Surrogate-model predictions for known or invented materials

a-SiO$_2$/a-HfO$_2$ interface with Dy–Ti oxide interlayer (cation ratio 75:25) / ML-r2SCAN (remark: a learned potential made the glass; this method failed a lab check; the HfO2 is largely crystalline) / ΔV$_T$: -0.279 V
amorphous SiO2/HfO2 with an oxide layer of 50% In and 50% Gd / ML-r2SCAN (remark: a learned potential made the glass; this method failed a lab check; the HfO2 is largely crystalline) / ΔV$_T$: -0.289 V
a-SiO$_2$/a-HfO$_2$ interface with C–Mg oxide interlayer (cation ratio 50:50) / ML-r2SCAN (remark: a learned potential made the glass; this method failed a lab check; the HfO2 is largely crystalline) / ΔV$_T$: -0.433 V
a-SiO$_2$/a-HfO$_2$ interface with Ra–Nd oxide interlayer (cation ratio 50:50) / ML-r2SCAN (remark: a learned potential made the glass; this method failed a lab check; the HfO2 is largely crystalline) / ΔV$_T$: -0.876 V
a-SiO$_2$/a-HfO$_2$ interface with B–P oxide interlayer (cation ratio 50:50) / ML-r2SCAN (remark: a learned potential made the glass; this method failed a lab check; the HfO2 is largely crystalline) / ΔV$_T$: -0.355 V
amorphous SiO2/HfO2 with an oxide layer of 75% Mg and 25% B / ML-r2SCAN (remark: a learned potential made the glass; this method failed a lab check; the HfO2 is largely crystalline) / ΔV$_T$: -0.288 V
amorphous SiO2/HfO2 with an oxide layer of 75% Gd and 25% Na / ML-r2SCAN (remark: a learned potential made the glass; this method failed a lab check; the HfO2 is largely crystalline) / ΔV$_T$: -0.849 V
a-SiO$_2$/a-HfO$_2$ interface with Sn–P oxide interlayer (cation ratio 75:25) / ML-r2SCAN (remark: a learned potential made the glass; this method failed a lab check; the HfO2 is largely crystalline) / ΔV$_T$: -0.159 V
a-SiO$_2$/a-HfO$_2$ interface with Al–Gd oxide interlayer (cation ratio 75:25) / ML-r2SCAN (remark: a learned potential made the glass; this method failed a lab check; the HfO2 is largely crystalline) / ΔV$_T$: -0.046 V
a-SiO$_2$/a-HfO$_2$ interface with V–Sr oxide interlayer (cation ratio 75:25) / ML-r2SCAN (remark: a learned potential made the glass; this method failed a lab check; the HfO2 is largely crystalline) / ΔV$_T$: -0.470 V
a-SiO$_2$/a-HfO$_2$ interface with W–Te oxide interlayer (cation ratio 75:25) / ML-r2SCAN (remark: a learned potential made the glass; this method failed a lab check; the HfO2 is largely crystalline) / ΔV$_T$: -0.541 V
amorphous SiO2/HfO2 with an oxide layer of 75% Ac and 25% Li / ML-r2SCAN (remark: a learned potential made the glass; this method failed a lab check; the HfO2 is largely crystalline) / ΔV$_T$: -0.701 V
a-SiO$_2$/a-HfO$_2$ interface with Po–Lu oxide interlayer (cation ratio 75:25) / ML-r2SCAN (remark: a learned potential made the glass; this method failed a lab check; the HfO2 is largely crystalline) / ΔV$_T$: -0.772 V
a-SiO$_2$/a-HfO$_2$ interface with Sn–In oxide interlayer (cation ratio 75:25) / ML-r2SCAN (remark: a learned potential made the glass; this method failed a lab check; the HfO2 is largely crystalline) / ΔV$_T$: -0.043 V
a-SiO$_2$/a-HfO$_2$ interface with Ca–Hg oxide interlayer (cation ratio 75:25) / ML-r2SCAN (remark: a learned potential made the glass; this method failed a lab check; the HfO2 is largely crystalline) / ΔV$_T$: -1.011 V
a-SiO$_2$/a-HfO$_2$ interface with Gd–Bi oxide interlayer (cation ratio 75:25) / ML-r2SCAN (remark: a learned potential made the glass; this method failed a lab check; the HfO2 is largely crystalline) / ΔV$_T$: -0.570 V